compound	space group	functional	estimated Eg^dir [eV]
Nb2CO4	P21/c	ML-rev-vdW-DF2	0.69
Na3Cl5F10	I-4m2	ML-r²SCAN+rVV10	2.26